Output of a DFT surrogate for known or invented materials

Compound  Theory  Remark  Gate threshold voltage shift [V]
amorphous SiO2/HfO2 gate stack with 75% Ac–25% Tl oxide dipole layer  ML-r²SCAN  a learned potential made the glass; this method failed a lab check; the HfO2 is largely crystalline  -0.776
amorphous SiO2/HfO2 gate stack with 75% Cs–25% Po oxide dipole layer  ML-r²SCAN  a learned potential made the glass; this method failed a lab check; the HfO2 is largely crystalline  -1.936
amorphous SiO2/HfO2 gate stack with 75% Y–25% Ce oxide dipole layer  ML-r²SCAN  a learned potential made the glass; this method failed a lab check; the HfO2 is largely crystalline  -0.442
amorphous SiO2/HfO2 with an oxide layer of 75% Nd and 25% Dy  ML-r²SCAN  a learned potential made the glass; this method failed a lab check; the HfO2 is largely crystalline  -0.538
amorphous SiO2/HfO2 gate stack with 75% W–25% Li oxide dipole layer  ML-r²SCAN  a learned potential made the glass; this method failed a lab check; the HfO2 is largely crystalline  -0.494
amorphous SiO2/HfO2 gate stack with 75% B–25% Nb oxide dipole layer  ML-r²SCAN  a learned potential made the glass; this method failed a lab check; the HfO2 is largely crystalline  -0.137
amorphous SiO2/HfO2 with an oxide layer of 50% Nb and 50% Ho  ML-r²SCAN  a learned potential made the glass; this method failed a lab check; the HfO2 is largely crystalline  -0.143
amorphous SiO2/HfO2 gate stack with 75% W–25% Te oxide dipole layer  ML-r²SCAN  a learned potential made the glass; this method failed a lab check; the HfO2 is largely crystalline  -0.541
amorphous SiO2/HfO2 gate stack with 50% Ac–50% Pm oxide dipole layer  ML-r²SCAN  a learned potential made the glass; this method failed a lab check; the HfO2 is largely crystalline  -0.585
amorphous SiO2/HfO2 gate stack with 75% Ga–25% Ca oxide dipole layer  ML-r²SCAN  a learned potential made the glass; this method failed a lab check; the HfO2 is largely crystalline  -0.215
amorphous SiO2/HfO2 gate stack with 50% Sm–50% Y oxide dipole layer  ML-r²SCAN  a learned potential made the glass; this method failed a lab check; the HfO2 is largely crystalline  -0.453
amorphous SiO2/HfO2 gate stack with 75% Be–25% Sn oxide dipole layer  ML-r²SCAN  a learned potential made the glass; this method failed a lab check; the HfO2 is largely crystalline  0.064
amorphous SiO2/HfO2 with an oxide layer of 75% Li and 25% Ce  ML-r²SCAN  a learned potential made the glass; this method failed a lab check; the HfO2 is largely crystalline  -0.840
amorphous SiO2/HfO2 gate stack with 50% Gd–50% Ca oxide dipole layer  ML-r²SCAN  a learned potential made the glass; this method failed a lab check; the HfO2 is largely crystalline  -0.698
amorphous SiO2/HfO2 gate stack with 50% Be–50% Tm oxide dipole layer  ML-r²SCAN  a learned potential made the glass; this method failed a lab check; the HfO2 is largely crystalline  -0.133
amorphous SiO2/HfO2 with an oxide layer of 50% V and 50% Zr  ML-r²SCAN  a learned potential made the glass; this method failed a lab check; the HfO2 is largely crystalline  -0.164
amorphous SiO2/HfO2 gate stack with 75% Ce–25% Nb oxide dipole layer  ML-r²SCAN  a learned potential made the glass; this method failed a lab check; the HfO2 is largely crystalline  -0.467
amorphous SiO2/HfO2 gate stack with 75% La–25% Ti oxide dipole layer  ML-r²SCAN  a learned potential made the glass; this method failed a lab check; the HfO2 is largely crystalline  -0.496
amorphous SiO2/HfO2 gate stack with 75% Ce–25% Ca oxide dipole layer  ML-r²SCAN  a learned potential made the glass; this method failed a lab check; the HfO2 is largely crystalline  -0.546
amorphous SiO2/HfO2 gate stack with 75% P–25% Ag oxide dipole layer  ML-r²SCAN  a learned potential made the glass; this method failed a lab check; the HfO2 is largely crystalline  -0.787
amorphous SiO2/HfO2 gate stack with 50% P–50% U oxide dipole layer  ML-r²SCAN  a learned potential made the glass; this method failed a lab check; the HfO2 is largely crystalline  -0.452
amorphous SiO2/HfO2 gate stack with 75% Be–25% La oxide dipole layer  ML-r²SCAN  a learned potential made the glass; this method failed a lab check; the HfO2 is largely crystalline  -0.168
amorphous SiO2/HfO2 with an oxide layer of 50% In and 50% Tb  ML-r²SCAN  a learned potential made the glass; this method failed a lab check; the HfO2 is largely crystalline  -0.268
amorphous SiO2/HfO2 with an oxide layer of 75% Na and 25% Sr  ML-r²SCAN  a learned potential made the glass; this method failed a lab check; the HfO2 is largely crystalline  -1.528
amorphous SiO2/HfO2 gate stack with 50% Ga–50% U oxide dipole layer  ML-r²SCAN  a learned potential made the glass; this method failed a lab check; the HfO2 is largely crystalline  -0.028
amorphous SiO2/HfO2 with an oxide layer of 75% Ge and 25% Sc  ML-r²SCAN  a learned potential made the glass; this method failed a lab check; the HfO2 is largely crystalline  -0.074
amorphous SiO2/HfO2 gate stack with 75% Li–25% Dy oxide dipole layer  ML-r²SCAN  a learned potential made the glass; this method failed a lab check; the HfO2 is largely crystalline  -0.763
BiO_x-inserted amorphous SiO2/HfO2 at a cation dose of 10.9×10¹⁴ cm⁻²  ML-r²SCAN  a learned potential made the glass; this method failed a lab check; the HfO2 is largely crystalline  -0.719
amorphous SiO2/HfO2 gate stack with 75% Ba–25% Ga oxide dipole layer  ML-r²SCAN  a learned potential made the glass; this method failed a lab check; the HfO2 is largely crystalline  -1.064
amorphous SiO2/HfO2 gate stack with 75% Mg–25% Th oxide dipole layer  ML-r²SCAN  a learned potential made the glass; this method failed a lab check; the HfO2 is largely crystalline  -0.344
a-SiO2/a-HfO2 (oxide layer: 50% Li + 50% Sn, 10.9×10¹⁴ cations/cm²)  ML-r²SCAN  a learned potential made the glass; this method failed a lab check; the HfO2 is largely crystalline  -0.470
a-SiO2/a-HfO2 (oxide layer: 50% Sn + 50% Ho, 10.9×10¹⁴ cations/cm²)  ML-r²SCAN  a learned potential made the glass; this method failed a lab check; the HfO2 is largely crystalline  -0.177